Surrogate-model predictions for real and hypothetical materials.

Within ML-r2SCAN+rVV10 with HSE06 band edges, SiO2(001) (P4_12_12)/tetragonal ScVO4(100) is found to have a valence band offset of the film with respect to the substrate of -0.5 eV.
t-ZrO2(001)/orthorhombic GeS(001) was studied in ML-r2SCAN+rVV10 with HSE06 band edges, where its valence band offset of the film with respect to the substrate equals -3.4 eV.
Within ML-r2SCAN+rVV10 with HSE06 band edges, NaCl-type NaH(100)/cubic SiC2N4(110) is found to have a valence band offset of the film with respect to the substrate of 2.1 eV.
Within ML-r2SCAN+rVV10 with HSE06 band edges, monoclinic PbTi3O7(001)/cubic TlBr(110) is found to have a valence band offset of the film with respect to the substrate of -0.8 eV.
Within ML-r2SCAN+rVV10 with HSE06 band edges, Ibam SiS2(110) on Fd-3m Ge(111), fit 2 is found to have a valence band offset of the film with respect to the substrate of -2.6 eV.
hexagonal WS2(0001)/hexagonal Ba4Ta2O9(10-10) was studied in ML-r2SCAN+rVV10 with HSE06 band edges, where its valence band offset of the film with respect to the substrate equals -0.1 eV.
monoclinic Al2O3(100)/B1 CdO(100) was studied in ML-r2SCAN+rVV10 with HSE06 band edges, where its valence band offset of the film with respect to the substrate equals -0.8 eV.
rhombohedral B(11-20)/rhombohedral BiFeO3(11-20) was studied in ML-r2SCAN+rVV10 with HSE06 band edges, where its valence band offset of the film with respect to the substrate equals 2.6 eV.